| Compound | Symmetry | System | Theory | Remark | Result |
|---|---|---|---|---|---|
| NaPN₂(1 0 0) surface | I4̄2d | - | ML-r2SCAN | - | surface energy 1.93 J/m² |
| InUF6 | Fm-3m | - | ML-r²SCAN+U | - | hole mass 5.9 m_e |
| Dy₅GePb₃ | P6₃/mcm | neutral missing Ge atom, germanium chemical potential at its upper limit | ML-r2SCAN | - | formation energy 1.74 eV |
| Y₄C₅ (010) (Pbam)/tungsten disulfide (0001) (P6₃/mmc) contact | - | - | ML-r²SCAN+rVV10 with HSE06 band edges | this method failed a lab check | electron barrier 0.48 eV |
| Pu3Pa3AlCd23 | P21212 | - | ML-r2SCAN | - | formation energy -0.16 eV per atom |
| SrBe₂ZnO₄ | Pmn2₁ | - | ML-r2SCAN | - | mean lattice thermal conductivity with one isotope of each element at 300 K by the Boltzmann equation in r2SCAN 6.2 W/(m K) |
| PbSn₀.₂₅Hf₀.₇₅O₃/Ag₀.₅K₀.₅NbO₃ heterojunction, coherently strained to (001)-oriented SrSnO₃ | - | - | an ML model of a dielectric-dependent hybrid + spin-orbit coupling | this method failed a lab check | hole barrier from the first layer into the second 0.40 eV |
| FePd₁₄Sb | Amm2 | - | ML-r2SCAN | - | plasma frequency 3.46 eV |